Surrogate-model predictions

formula & theory & remark & result \\
\hline
PrMg(100)/TiAl$_{3}$(101) stack & estimated r2SCAN+rVV10 & - & work of separation per unit area 2.57 J/m2 \\
BiOF(001)/GaAs(110) stack & estimated r2SCAN+rVV10 & - & work of separation per unit area 0.33 J/m2 \\
Cu(110)/BaMg$_{2}$Sb$_{2}$(0001) stack & estimated r2SCAN+rVV10 & this method failed a lab check: work of separation & work of separation per unit area 1.76 J/m2 \\
Fm-3m LaMg3(110) on P6/mmm ThIr5(10-10) & estimated r2SCAN+rVV10 & - & work of separation per unit area 3.98 J/m2 \\
I4/mcm Zr2Ni(101) on R-3m Y2C(10-14) & estimated r2SCAN+rVV10 & - & work of separation per unit area 2.26 J/m2 \\
R-3m BaGeF6(01-12) on P-3m1 MgBe2N2(10-11) & estimated r2SCAN+rVV10 & - & work of separation per unit area 0.78 J/m2 \\
cubic C(110)/SiO$_{2}$(001) [I-42d] stack & estimated r2SCAN+rVV10 & - & work of separation per unit area 2.26 J/m2 \\
Mo(110)–Al-ended V$_{2}$AlC(0001) interface & estimated r2SCAN+rVV10 & this method has passed no lab check, and failed one on pairs that react & interface separation energy 4.54 J/m2 \\
P-6m2 LiPd(10-11) on Fm-3m MgO(100) & estimated r2SCAN+rVV10 & this method failed a lab check: work of separation & work of separation per unit area 0.81 J/m2 \\
P63/mmc NiAs(10-10) on Fddd InOF(101) & estimated r2SCAN+rVV10 & this method failed a lab check: work of separation & work of separation per unit area 0.76 J/m2 \\
hexagonal GaN(11-20)/rhombohedral LaAlO$_{3}$(11-20) stack & estimated r2SCAN+rVV10 & - & work of separation per unit area 1.44 J/m2 \\
Sm(0001)/YH$_{2}$(110) stack & estimated r2SCAN+rVV10 & - & work of separation per unit area 1.77 J/m2 \\
Re(0001)/Bi$_{2}$Ru$_{2}$O$_{7}$(110) stack & estimated r2SCAN+rVV10 & - & work of separation per unit area 3.3 J/m2 \\
Ni$_{2}$B(110)/Ti$_{5}$Al$_{2}$C$_{3}$(0001) stack & estimated r2SCAN+rVV10 & - & work of separation per unit area 4.92 J/m2 \\
Zr$_{5}$Al$_{3}$C(0001)/Zr$_{5}$Si$_{3}$(0001) stack & estimated r2SCAN+rVV10 & - & work of separation per unit area 4.1 J/m2 \\
P6222 NbGe2(10-11) on Pnma TlAgTe(100) & estimated r2SCAN+rVV10 & this method failed a lab check: work of separation & work of separation per unit area 0.99 J/m2 \\